# Estimates from a network trained on simulations for materials that may not exist (not simulated directly)

[ML-DFT-r2SCAN] hexagonal Co7Pd [P-6m2, no. 187]: predicted band gap = 0.0 eV